Estimates, from a fitted model

For each compound: ML-estimated enthalpy of formation [eV/atom]; ML-estimated incompressibility [GPa]; ML-estimated average atomic volume [Å^3]
strontium lanthanum hydride (SrLa₂H₈): -0.62 53 12.7
Ge0.935Hf0.8Ta0.2: -0.71 148 17.8
cesium sodium terbium chloride (Cs₂NaTbCl₆): -2.50 21.1 31
Tl₅Ag₃Se₃S: -0.27 29.7 26
thulium arsenide (Tm₅As₄): -1.45 89 23
yttrium phosphide (YP₃): -0.89 76 19.4
magnesium gadolinium sulfide (MgGdS₃): -1.90 70 21
intermetallic KSn₃: -0.25 23.2 33
scandium cobalt oxide (Sc₂CoO₄): -3.17 184 11.6
NiAg3Au3I14: -0.18 20.2 34
intermetallic Fe₁₃Al₁₂₆: -0.13 90 15.8
intermetallic CeZr₂Ni₂: -0.39 88 19.8
gallium oxide (Ga₃O): -0.76 71 16.6
NdO2: -3.24 156 13.9
terbium arsenide (Tb₂As): -1.20 74 25
Na2SiCl6: -1.76 15.1 25
sodium arsenide (NaAs): -0.40 26.3 24
intermetallic Cs₂Ce₇: 0.04 9.5 49
Li₃Si₂Tc₃O₁₆: -1.99 46.1 12.2
CeYSbAs: -1.46 73 28
YbH3 (space group P-3c1): -0.52 56 9.4
cesium cadmium bromide (Cs₄CdBr₆): -1.86 12.2 40
cobalt boride (CoB₂): -0.19 255 7.5
NaSbSe₃: -0.52 21.0 28